Estimates, from a fitted model

# ML-estimated volume per atom [Å^3]; ML-estimated highest zone-centre phonon frequency [cm⁻¹]; ML-estimated formation enthalpy [eV/atom]
Cl3 Ga2 H2 Mn1 N1 = 18.8 1758 -0.91
F3 Mn1 O4 Rb2 Se1 = 16.8 940 -2.05
AsC5O7S = 15.3 1956 -0.86
niobium nickel telluride Nb2NiTe6 = 25 259 -0.43
Cu2PClO4 = 13.0 1141 -1.57
C4H6I2N2OP = 14.9 3366 -0.15
Be1 H8 O8 Se1 = 9.7 3032 -1.21
As4 Ba1 Fe2 O14 = 13.7 989 -1.76
Sr2LiInSn2 = 29 271 -0.59
Br4 H4 In1 K1 O2 = 20 2234 -1.21
CePd0.8Bi2.02Sb0.01 = 27 159 -0.78
P4O3F2 = 17.1 1106 -1.84
Ga1 O21 Rb3 S6 Sc4 = 15.2 1089 -2.32
C2 O10 S1 Sr2 Zn1 = 12.3 1673 -2.20
CsTi2AlP4O16 = 13.7 1234 -2.84
Cl6 H4 Mo1 N1 = 18.3 2113 -0.74
strontium indium arsenide Sr3InAs3 = 29 212 -1.10
H44 Mg3 P2 S30 = 15.2 2446 -0.37
Sr3Sc2Mn2S2O5 = 15.6 597 -2.81
barium chromium titanium oxide BaCrTiO6 = 14.5 935 -2.67
Ca1 Ni1 O9 P2 Ta1 = 12.0 1182 -2.72
Mn(H2PO4)2·2H2O = 9.4 3305 -1.67
barium molybdenum selenide BaMoSe3 = 25 285 -1.27
Na2Be2PbF8 = 12.1 718 -3.08
NaK3O2 = 19.4 292 -1.32
InH3NF3 = 10.3 2486 -1.59
Mg1 O8 S2 Zn1 = 11.4 1259 -1.97
barium dysprosium gallium oxide Ba3DyGa3O9 = 16.0 766 -2.90
Ta2GeO6 = 12.3 911 -2.68
RbH3C6N2O6 = 11.8 3169 -0.75
Ni1 O6 S1 Si1 = 10.6 1261 -1.96
Br2 H5 Hf6 I1 = 15.7 1146 -0.74